Approximate values: calculated results with some random noise added.

Approximate r2SCAN+rVV10 predicts the unrelaxed W_sep for the WSe2 monolayer/Cu (100) interface to be 1.04 J/m^2.
The approximate r2SCAN meta-GGA functional places the rigid work of separation for amorphous HfO2 with a largely disordered Al3Zr metal gate, with 2 interfacial O atoms per nm² (remark: a learned potential made the glass) at 3.1 J/m^2.
With approximate r2SCAN meta-GGA, the rigid work of separation for amorphous Al2O3 with a crystalline CdW metal gate, with 7 interfacial O atoms per nm² (remark: a learned potential made the glass) is about 2.19 J/m^2.
Turning to amorphous Al2O3 with a crystalline AuRe metal gate, with 7 interfacial O atoms per nm² (remark: a learned potential made the glass), the approximate r2SCAN meta-GGA rigid work of separation amounts to 2.3 J/m^2.
For the SnSe monolayer/Re (0001) interface (remark: the sheet didn't stay whole), the unrelaxed W_sep at the approximate r2SCAN+rVV10 level of theory is 3.3 J/m^2.
In the case of the SnO monolayer/Sb (0001) interface, the unrelaxed W_sep from approximate r2SCAN+rVV10 is about 0.11 J/m^2.
Property: rigid work of separation; system: amorphous ZrO2 with a crystalline HfMoC2 metal gate, with 7 interfacial O atoms per nm² (remark: a learned potential made the glass); approximate r2SCAN meta-GGA value: about 3.71 J/m^2.
What does approximate r2SCAN meta-GGA give for the rigid work of separation of amorphous ZrO2 with a crystalline TiC metal gate, with 4.5 interfacial O atoms per nm² (remark: a learned potential made the glass)? 4.41 J/m^2.
Approximate r2SCAN+rVV10 unrelaxed W_sep for the GaS monolayer/Cr (110) interface: 1.0 J/m^2.
Property: unrelaxed W_sep; system: the h-BN monolayer/Ag (111) interface; approximate r2SCAN+rVV10 value: 1.07 J/m^2.
For amorphous HfO2 with a crystalline Ti3Os metal gate, with 7 interfacial O atoms per nm² (remark: a learned potential made the glass), the approximate r2SCAN meta-GGA rigid work of separation is 4.10 J/m^2.
For amorphous Al2O3 with a crystalline Ta3ZrN4 metal gate (remark: a learned potential made the glass), the rigid work of separation at the approximate r2SCAN meta-GGA level of theory is 0.8 J/m^2.
Based on approximate r2SCAN+rVV10, the unrelaxed W_sep for the SnSe2 monolayer/Cr (100) interface (remark: the sheet didn't stay whole) is estimated at about 6.97 J/m^2.
With exchange and correlation described by approximate r2SCAN meta-GGA, the rigid work of separation for amorphous Al2O3 with a largely disordered CrMg metal gate, with 2 interfacial O atoms per nm² (remark: a learned potential made the glass) is 2.75 J/m^2.
System: amorphous ZrO2 with a crystalline Mo3Ta metal gate, with 4.5 interfacial O atoms per nm² (remark: a learned potential made the glass); functional: approximate r2SCAN meta-GGA; rigid work of separation: about 4.11 J/m^2.
We report the approximate r2SCAN meta-GGA rigid work of separation for amorphous HfO2 with a Sb3Al metal gate (remark: a learned potential made the glass) as 1.21 J/m^2.
With approximate r2SCAN meta-GGA, the rigid work of separation for amorphous Al2O3 with a Ba metal gate (remark: a learned potential made the glass) is about 2.8 J/m^2.
Approximate r2SCAN+rVV10 predicts the unrelaxed W_sep for the WSe2 monolayer/Cu (110) interface to be about 1.43 J/m^2.
